Estimates from a network trained on simulations for real and hypothetical materials (not first-principles results)

Br9 P2 Tl3 in P-3m1, No. 164 was studied in ML-HSE, where its ε_inf equals 5.44.